Machine-learning estimates, not calculations

Q: What does ML-predicted HSE06 give for one Mn atom in an interstitial position and a vacancy left by a missing N atom side by side in orthorhombic Si2N2O (remark: shallow levels aren't counted)?
A: The transition level for +1/0 relative to the VBM is 3.08 eV.

Q: What does ML-predicted r2SCAN give for Sc on the Zn site paired with a Zn vacancy carrying total charge -1 in zinc-blende ZnTe?
A: The migration enthalpy is 1.34 eV.

Q: What does ML-predicted HSE06 give for a Ge_Si substitution beside Be substituting for C in 3C-SiC (space group F-43m)?
A: The binding energy (positive if they attract) (Be_C(-2) + Ge_Si(0) → Be_C–Ge_Si(-2)) is 0.05 eV.

Q: What does surrogate HSE06 give for a vacancy on the Si site next to interstitial Fe in diamond cubic Si?
A: The binding energy of the neutral pair is 2.13 eV.

Q: What does ML-estimated HSE06 give for the K_i-Na_i pair in wurtzite AlN?
A: The binding energy evaluated at the conduction band's bottom is 1.17 eV.

Task: estimate the ML-estimated r2SCAN result for interstitial vanadium diffusion in Al1 As1 (+2 charge state).
Answer: migration barrier 1.68 eV

Q: What does ML-predicted HSE06 give for Re on the Hf sublattice paired with the Al-on-Hf substitution at nearest-neighbour distance in polar orthorhombic HfO2 (space group Pca21)?
A: The defect-pair binding energy for Al_Hf(-1) + Re_Hf(+3) → Al_Hf–Re_Hf(+2) is 0.91 eV.

Task: estimate the ML-estimated HSE06 result for a vacancy of Ga next to a vacancy of Ga in wurtzite GaN.
Answer: pair binding energy (v_Ga(-1) + v_Ga(-1) → v_Ga–v_Ga(-2)) 0.76 eV

Q: What does estimated HSE06 give for the 1NN complex of substitutional S on the O site with one Li atom in place of a host Ge atom in rutile GeO2 (remark: shallow levels aren't counted)?
A: The transition level above valence band (+2/+1) is 1.46 eV.

Q: What does ML-HSE06 give for sodium on the calcium site paired with a lithium interstitial in fluorite CaF2?
A: The energy released by the reaction Na_Ca(0) + Li_i(+1) → Na_Ca–Li_i(+1) is 0.38 eV.

Task: estimate the estimated HSE06 result for the B_Si substitutional defect as a nearest neighbour of Fe occupying one Si site in alpha-quartz SiO2 (space group P3221).
Answer: binding energy for B_Si(0) + Fe_Si(0) → B_Si–Fe_Si(0) 1.06 eV

Task: estimate the ML-HSE06 result for a complex of Ag substituting for Zn and one C atom in place of a host O atom at nearest-neighbour separation in wurtzite ZnO.
Answer: binding energy for E_F pinned at mid-gap 1.35 eV

Task: estimate the estimated HSE06 result for one S atom in place of a host O atom as a nearest neighbour of interstitial Cu in β-Ga2O3.
Answer: pair binding energy (S_O(0) + Cu_i(+1) → S_O–Cu_i(+1)) 0.34 eV

Q: What does ML-predicted HSE06 give for N on O's site next to Sc on In's site in bixbyite In2O3?
A: The binding energy (Fermi level at mid-gap) is 0.43 eV.

Task: estimate the ML-estimated HSE06 result for a Ge_Cu substitution beside chlorine replacing an oxygen atom in cuprite (Cu2O) (remark: shallow levels aren't counted).
Answer: thermodynamic charge transition level (+2/0) from the valence band 0.4 eV

Task: estimate the estimated HSE06 result for boron on the carbon site next to an extra, interstitial iron atom in diamond (remark: shallow levels aren't counted).
Answer: ε(+1/0) referenced to the valence band edge 2.05 eV

Q: What does ML-predicted HSE06 give for interstitial Co in the +1 charge state in GaP (space group F-43m) (zinc-blende)?
A: The activation energy for migration is 0.73 eV.

Q: What does ML-estimated r2SCAN give for germanium migration by the interstitial mechanism in ZrO2 (space group P42/nmc) (tetragonal, charge +2)?
A: The migration barrier is 1.95 eV.

Q: What does surrogate HSE06 give for the N-on-O substitution with Li occupying one Al site as its nearest neighbour in α-Al2O3 (remark: shallow levels aren't counted)?
A: The 0/-1 thermodynamic level (from VBM) is 2.38 eV.

Task: estimate the estimated HSE06 result for the 1NN complex of the Ba-on-Zr substitution with the O monovacancy in Hf0.5Zr0.5O2 in hafnia's polar orthorhombic form, with Hf and Zr in alternate (001) planes (remark: shallow levels aren't counted).
Answer: transition level above valence band (-1/-2) 4.84 eV

Task: estimate the surrogate HSE06 result for the As_Ge-Na_i complex in zinc-blende SiGe (space group F-43m) (an ordered alloy).
Answer: binding energy of the 0 complex 0.2 eV

Q: What does estimated HSE06 hybrid DFT give for vanadium migration by the vacancy mechanism in Ge (space group Fd-3m) (diamond-cubic, on Ge's site, paired with a vacancy of Ge, charge +2)?
A: The migration barrier is 1.47 eV.

Task: estimate the surrogate HSE06 result for the Ga-on-Si substitution and Ta on the Si sublattice on neighbouring sites in β-Si3N4 (remark: shallow levels aren't counted).
Answer: -1/-2 level, VBM-referenced 5.1 eV

Q: What does ML-estimated r2SCAN give for the interstitial H atom in Pt (fcc)?
A: The diffusion barrier is 0.58 eV.